Surrogate-model predictions

The Te_O-V_O pair with charge 0 in zircon, ZrSiO4 was studied in ML-estimated HSE06, where its migration barrier equals 4.02 eV.